ML estimates (not first-principles results)

crystal & space group & case & method & remark & result \\
\hline
MnTc/a-ZrO$_2$ interface, interfacial oxygen 4.5 nm⁻² & - & - & ML-DFT-r2SCAN & a learned potential made the glass; this method failed a lab check & eWF 4.52 eV \\
β-(Al$_x$Ga$_{1-x}$)$_2$O$_3$ (x = 0.25)/β-(Al$_x$Ga$_{1-x}$)$_2$O$_3$ (x = 0.625) heterojunction, (001) orientation, at the in-plane lattice constant of β-Ga$_2$O$_3$ & - & - & an ML model of a dielectric-dependent hybrid + spin-orbit coupling & this method failed a lab check & CBM of β-Al$_{1.25}$Ga$_{0.75}$O$_3$ relative to β-Al$_{0.5}$Ga$_{1.5}$O$_3$ 0.72 eV \\
P-4m2 HgCdTe2(001) [zincblende (100)] on P212121 BaSiO3(001) & - & - & ML-r²SCAN+rVV10 with HSE06 band edges & - & VBM of HgCdTe$_2$ relative to BaSiO$_3$ 2.41 eV \\
CH$_7$CuO$_9$ & C2/c & C_O–O_C double antisite, charge: 0 & ML-r²SCAN+rVV10 & - & energy required to interchange two atoms on nearby lattice sites 6.08 eV \\
lithium(111)/hafnium germanate (001) interface & - & - & ML-r²SCAN+rVV10 & this method failed a lab check & work of interfacial separation 1.99 J/m2 \\
β-(Al$_x$Ga$_{1-x}$)$_2$O$_3$ (x = 0.75)/β-AlGaO$_3$ heterojunction, ($\bar{2}$01) orientation, at the in-plane lattice constant of β-Al$_{0.5}$Ga$_{1.5}$O$_3$ & - & - & an ML model of a dielectric-dependent hybrid + spin-orbit coupling & this method failed a lab check & CBM of β-AlGaO$_3$ relative to β-Al$_{1.5}$Ga$_{0.5}$O$_3$ -0.39 eV \\
HfW2 on diamond(001) & - & - & ML-DFT-r2SCAN & - & γ$_{int}$ 3.73 J/m2 \\
non-crystalline Si$_{0.37}$Mg$_{0.32}$Ta$_{0.31}$O$_x$N$_y$ (N/(N+O) = 0.21) & - & - & ML-DFT-r2SCAN & a learned potential made the glass & ΔE$_f$ -2.50 eV per atom \\
amorphous Tb0.5B0.5O1.09N0.27 on 4H-SiC & - & - & ML-r²SCAN with hybrid band edges & a learned potential made the glass; this method failed a lab check; 4f levels left out & CBO (Tb$_{0.5}$B$_{0.5}$O$_{1.09}$N$_{0.27}$ minus 4H-SiC) 1.06 eV \\
(1$\bar{1}$0) O$_6$Sb$_2$Sr$_3$ surface & P$\bar{1}$ & from the bulk band edges & ML-DFT-HSE06 & - & IP 5.04 eV \\
Cd$_4$Se$_5$Zn & R3m & - & ML-r²SCAN+rVV10, without spin-orbit coupling, over all directions & - & average electron effective mass 0.109 mₑ \\
non-crystalline As$_3$In$_9$Se$_{79}$Te$_9$ & - & - & ML-r²SCAN with HSE06's shift & a learned potential made the glass; this method failed a lab check & estimated optical band gap E$_g$ from the Tauc plot 1.14 eV \\
(100) H$_2$O$_{14}$PdS$_4$ surface & P2$_1$/c & - & ML-r²SCAN+rVV10 & - & γ$_{surf}$ 0.22 J/m2 \\
SrMg2As2 & P-3m1 & W on As's site & ML-DFT-HSE06 & further charges may be stable & trap level E$_t$ − E$_v$ (0/-1) 1.14 eV \\
In$_x$Ga$_{1-x}$P (x = 0.3125)/aluminum phosphide heterojunction, (001) orientation, at the in-plane lattice constant of GaAs & - & - & ML-HSE06 + spin-orbit coupling & this method failed a lab check & CBM of AlP relative to In$_{0.3125}$Ga$_{0.6875}$P -0.55 eV \\
(310) F$_2$H$_6$P$_4$S$_2$ surface & C2/c & - & ML-r²SCAN+rVV10 & - & IP 6.08 eV \\